These calculated values have been blurred a little, so none is exact

Calculations on the +2 state of interstitial S in tetragonal SrTiO3 with approximate r2SCAN yield a diffusion barrier (in all three dimensions) of 1.41 eV.

With approximate r2SCAN, we obtain for Mo_Ta + V_Ta complex in TaC (rock-salt) (remark: The lowest form has the vacancy as far from the guest as the definition allows, so they may repel, and be kept together only by the definition) a migration barrier (in all three dimensions) of 4.8 eV.